cubic GaP(111)A/cubic PbTe(100) | ML-r2SCAN+rVV10 (remark: this method failed a lab check) | work of separation (WoS) 0.74 J m-2
cubic La₂O₃(110)/fcc Cu(111), fit 2 | ML-r2SCAN+rVV10 (remark: this method failed a lab check) | work of separation (WoS) 1.07 J m-2
I4/mcm Zr2Ni(110) on P63/mmc MoSe2(0001) | ML-r2SCAN+rVV10 (remark: this method failed a lab check) | work of separation (WoS) 1.59 J m-2
P6/mmm MgB2(0001) on I4/mmm Ba2ZnN2(001) | ML-r2SCAN+rVV10 (remark: this method failed a lab check) | work of separation (WoS) 1.45 J m-2